Estimates from a network trained on simulations for possibly hypothetical materials (not simulated directly).

At the ML-r²SCAN+rVV10 level, the NbSe2/ML MoSi2N4 junction shows a unrelaxed work of separation of 0.30 J/m².
At the ML-HSE06 with spin–orbit coupling level, In0.1875Ga0.8125As0.0625Sb0.9375/InP on GaSb(001) (remark: this method failed a lab check) shows an electron barrier from the first layer into the second of -0.27 eV.
At the ML-r²SCAN+rVV10 with HSE06 band edges level, SrBi2O4(100) (C2/m)/WSe2(0001) (P6_3/mmc) shows a valence offset (film less substrate) of -0.45 eV.
At the ML-r2SCAN level, amorphous TeAlOx (Te:Al = 84:16) (remark: a learned potential made the glass) shows a static dielectric constant of 18.5.
According to ML-r²SCAN+rVV10, amorphous Sn0.53Lu0.28Mg0.19Ox (remark: a learned potential made the glass) has a density of 6.96 g/cm³.
According to ML-PBEsol, the Sc-Tc compound ScTc2 [No. 194] has a phonon-limited resistivity at 300 K of 73 μΩ cm.
At the ML-r²SCAN+rVV10 level, monolayer ZrSe3 on PtTe shows a unrelaxed work of separation of 0.35 J/m².
At the ML-r²SCAN+rVV10 with HSE06 band edges level, KPrS2(10-14) (R-3m)/HfZrO4(001) (P-1) [baddeleyite (001)] (remark: 4f levels left out) shows a valence offset (film less substrate) of 1.78 eV.
At the ML-r²SCAN+rVV10 level, a (01-1) slab of BiAgGe2S6 [No. 2] (from the bulk band edges) shows an ionization energy of 5.91 eV.
At the ML-r²SCAN+rVV10 level, amorphous In48Sb39Al13 oxide (remark: a learned potential made the glass) shows a density of 6.18 g/cm³.
According to ML-r2SCAN, the (001) surface of Sc4AlSi7 [P-1] has a work function of 4.38 eV.
At the ML-r2SCAN level, ZnAl2SnN4 (zinc aluminum tin nitride) [No. 36] shows a bulk modulus of 181 GPa.